Approximate values from a learned model for known or invented materials (not first-principles results)

Q: What does ML-r²SCAN+rVV10 give for monoclinic AsS8 (space group C2/m)?
A: The elastic shear modulus is 6.5 GPa.